Estimates, from a fitted model

# ML-estimated E_g [eV]; ML-estimated Hill shear modulus [GPa]
Mg3Sb1.87Bi0.13: 0.64 15.3
GaClO: 5.08 21.2
FMnSe: 2.26 24.6
Ba2ZrSnO6: 4.53 101
Sm2MnZn0.05Ni0.95O6: 1.62 75
K3Dy0.02Er0.98Cl6: 6.55 8.7
K0.4Rb0.6HfAgTe3: 0.72 14.1
Ge0.71Sn0.29O2: 4.19 117